Estimates, from a fitted model

Each compound, then its ML-estimated fundamental band gap [eV]
Ga0.6B0.4As, 1.62
SmV1.9Sb0.1BiO8, 2.62
Tl0.8In0.88Ge0.12Se2, 1.80
Co0.08Zn0.92Se, 2.59
RbGeCl2.88H0.12, 4.22
Ga1.51Sb0.49Te0.15, 0.71
Na0.75Rb0.25Er2Ag3Te5 (Cmcm), 1.21
Al2SrP2O7, 6.50
ZnAg2Cl4, 4.00
Al0.77In0.23As0.19Sb0.81, 1.40
Cu0.165Ag0.055Bi2Se3 (R-3m), 0.64
In0.96Ga0.04P (F-43m), 1.42
CsMgSbS4, 2.56
Mg0.96Ga0.04O (Fm-3m), 7.56
Al0.4In1.6CuAgSe4, 1.31
Na2CuP0.98Sn0.02, 1.34